Properties predicted by machine learning for known or invented materials:

ML-r²SCAN gives IrPd4ZnGe (space group P4/mmm) a B$_0$ of 187 GPa. ML-r²SCAN+rVV10 with HSE06 band edges predicts that cubic gallium phosphide (110)/tetragonal hafnium oxide (001) has a VBO (GaP − HfO$_2$) of 3.62 eV. ML-HSEsol predicts that Ga3AsP3H3 (space group Cmc21) has a low-frequency dielectric constant of 8.8. ML-r²SCAN with hybrid band edges gives amorphous Zn0.6Hf0.4O1.4 on 4H-SiC (remark: a learned potential made the glass; this method failed a lab check) a CBO (Zn$_{0.6}$Hf$_{0.4}$O$_{1.4}$ − 4H-SiC) of -0.51 eV.